Output of a DFT surrogate for possibly hypothetical materials (not first-principles results):

Calculations on Sr₃Sb₁₈Ir₁₈PdAu (space group Immm, no. 71) with ML-DFT (r2SCAN) yield a bare plasma frequency ωpl of 2.46 eV.
Calculations on Ga₁₂PtCa₃ (space group Pmm2, no. 25) with ML-DFT (r2SCAN) yield a bare plasma frequency ωpl of 4.52 eV.
Calculations on Hf₄NS (space group I4₁md, no. 109) with ML-DFT (r2SCAN) yield a bare plasma frequency ωpl of 3.40 eV.
Calculations on Y₂Cu₄GaGe₃ (space group P-4m2, no. 115) with ML-DFT (r2SCAN) yield a bare plasma frequency ωpl of 4.98 eV.
Calculations on Ba3SrGa2Sn12 (space group Fm-3m) with ML-DFT (r2SCAN) yield a bare plasma frequency ωpl of 2.95 eV.
With ML-DFT (r2SCAN), we obtain for La₃Ti₂Cr₃As₆Ru (space group P-31m, no. 162) a bare plasma frequency ωpl of 1.79 eV.
With ML-DFT (r2SCAN), we obtain for Mg₄PtAu₃ (space group P4/mmm, no. 123) a bare plasma frequency ωpl of 7.76 eV.
With ML-DFT (r2SCAN), we obtain for ZrTa₂CdAu₄ (space group Fm-3m, no. 225) a bare plasma frequency ωpl of 5.15 eV.
With ML-DFT (r2SCAN), we obtain for La₅Y₃Zn₂Ag₃Pd₆ (space group Cmm2, no. 35) an unscreened plasma frequency ωp from the r²SCAN functional of 2.62 eV.
With ML-DFT (r2SCAN), we obtain for Zr3Zn (space group P42/n) a bare plasma frequency ωpl of 1.80 eV.
With ML-DFT (r2SCAN), we obtain for Ba₄Rh₃C₅ (space group C2/m, no. 12) a bare plasma frequency ωpl of 2.04 eV.
Calculations on Rh2FeIn (space group P4/mmm) with ML-DFT (r2SCAN) yield a bare plasma frequency ωpl of 3.63 eV.